Estimates for ideal, clean interfaces

hexagonal NbGe2 (10-10)/tetragonal Zr5Te4 (100) junction by ML-r2SCAN+rVV10 → work of separation 1.1 J/m²
hexagonal Tc (10-10)/hexagonal ZnO (11-20) junction by ML-r2SCAN+rVV10 (remark: this method failed a lab check: work of separation) → work of separation 2.1 J/m²
rhombohedral PdCoO2 (0001)/hexagonal BN (0001) junction by ML-r2SCAN+rVV10 (remark: this method failed a lab check: work of separation) → work of separation 1.3 J/m²
orthorhombic NiSi (111)/hexagonal Er (0001) junction by ML-r2SCAN+rVV10 → work of separation 3.8 J/m²
Pm-3m YZn(110) on Fd-3m MgSc2S4(110) by ML-r2SCAN+rVV10 (remark: this method failed a lab check: work of separation) → work of separation 1.4 J/m²
hexagonal Zr (0001)/hexagonal Zr5Al3C (0001) junction by ML-r2SCAN+rVV10 → work of separation 3.9 J/m²
V(110) on TaN-ended TaN(0001) (ε-TaN structure) by ML-r2SCAN+rVV10 (remark: this method has passed no lab check, and failed one on pairs that react) → work of separation 4.8 J/m²
BaO-ended BaSnO3 (001)/CuAu (101) interface by ML-r2SCAN+rVV10 (remark: this method failed a lab check: a work of adhesion's change between two substrates) → work of separation 0.7 J/m²
cubic ErMg (111)/cubic V3Si (110) junction by ML-r2SCAN+rVV10 → work of separation 3.3 J/m²
Fm-3m RbBr(110) on P4/mbm RbAlF4(001) by ML-r2SCAN+rVV10 → work of separation 0.2 J/m²
4H-structured SiC (11−20)/Rh (001) interface by ML-r2SCAN+rVV10 (remark: this method failed its lab check) → work of separation 4.3 J/m²
cubic YRh2 (111)/cubic Na (110) junction by ML-r2SCAN+rVV10 → work of separation 1.3 J/m²
P6/mmm TiB2(0001) on Pm-3n Nb3Pt(100) by ML-r2SCAN+rVV10 → work of separation 5.4 J/m²
cubic Mo3Si (111)/cubic CaF2 (111) junction by ML-r2SCAN+rVV10 (remark: this method failed a lab check: work of separation) → work of separation 1.3 J/m²
cubic CoSi2 (110)/tetragonal Hf3Si2 (100) junction by ML-r2SCAN+rVV10 → work of separation 3.7 J/m²
Pnma BaBr2(100) on Fm-3m NaH(100) by ML-r2SCAN+rVV10 → work of separation 0.2 J/m²
trigonal SiO2 (10-10)/triclinic CaGe2O5 (10-1) junction by ML-r2SCAN+rVV10 → work of separation 2.7 J/m²
rhombohedral Bi (01-12)/SnSe (100) [Pnma] junction by ML-r2SCAN+rVV10 (remark: this method failed a lab check: work of separation) → work of separation 0.4 J/m²
monoclinic Bi2Ti4O11 (100)/cubic BaO (100) junction by ML-r2SCAN+rVV10 → work of separation 0.8 J/m²
hexagonal Sc2O2S (0001)/cubic InAs (110) junction by ML-r2SCAN+rVV10 → work of separation 0.3 J/m²
tetragonal MgH2 (110)/cubic Rb2PtCl6 (100) junction by ML-r2SCAN+rVV10 → work of separation 0.2 J/m²
hexagonal TaB2 (0001)/trigonal SrMg2Bi2 (0001) junction by ML-r2SCAN+rVV10 (remark: this method failed a lab check: work of separation) → work of separation 2.1 J/m²
P63/mmc VP(10-10) on Pm-3m YbPd(110) by ML-r2SCAN+rVV10 → work of separation 2.1 J/m²
hexagonal Ru (10-10)/tetragonal MoSi2 (110) junction by ML-r2SCAN+rVV10 → work of separation 4.9 J/m²